These calculated values have been blurred a little, so none is exact

| compound | symmetry | system | theory | remark | result |
|---|---|---|---|---|---|
| HfZrO4 | Pc | N_O-W_Hf pair, an ordered alloy | approximate HSE06 | the host may rearrange around N_O–W_Hf(+7); N_O–W_Hf(+7) may not be converged; N_O–W_Hf(+5) may not be converged; a level of N_O–W_Hf may be missing | +7/+5 thermodynamic level (from VBM) 0.92 eV |
| 4H-SiC | - | nearest-neighbor pair of a H_i interstitial and phosphorus at a carbon site | approximate HSE06 | - | transition level above valence band (+2/0) 1.4 eV |
| baddeleyite-type HfO2 | - | complex of a calcium atom occupying a hafnium site and scandium in place of one hafnium atom | approximate HSE06 | the host may rearrange around Ca_Hf–Sc_Hf(-1) | ε(-1/-3) − E_V 1.76 eV |
| corundum (Al2O3) | - | H_i-O_i complex | approximate HSE06 | - | +1/-1 thermodynamic level (from VBM) 3.72 eV |
| monoclinic ZrO2 | - | nearest-neighbour pair of an empty O lattice site and Y substituting for Zr | approximate HSE06 | - | energy of the 0/-1 transition above the valence band top 4.6 eV |
| bulk hexagonal BN | - | complex of Mg on the B site and a Mg atom occupying a B site | approximate HSE06 | Mg_B–Mg_B can rearrange into a lower defect | transition level above valence band (0/-2) 3.5 eV |
| beta-Ga2O3 | C2/m | lithium substituting for gallium beside beryllium on the gallium site | approximate HSE06 | - | thermodynamic charge transition level (-1/-2) from the valence band 1.49 eV |
| InGaZnO4 | P2/m | nearest-neighbour pair of the O_i defect and one Al atom in place of a host Ga atom, an ordered alloy | approximate HSE06 | - | transition level above valence band (+2/+1) 0.76 eV |